ordered Hg0.5Mg0.5Se in Pna2_1, #33, mercury-on-selenium antisite defect | ML-r2SCAN with HSE06 band edges (remark: further charges may be stable) | (0/−1) CTL above the VBM 1.9 eV